Estimated by a model fitted to DFT

Task: estimate the ML-HSE06 result for the W_Hf substitutional defect adjacent to the Ti-on-Hf substitution in ferroelectric orthorhombic HfO2 (remark: shallow levels aren't counted).
Answer: +2/+1 transition level relative to the CBM (downward) 2.98 eV

Task: estimate the surrogate DFT-HSE06 result for S on O's site next to interstitial vanadium (V, which isn't a vacancy) in monoclinic ZrO2 [P21/c].
Answer: E_b ((S_O-vanadium_i)^{5+} from S_O^{2+} + vanadium_i^{3+}, positive means attraction) -0.56 eV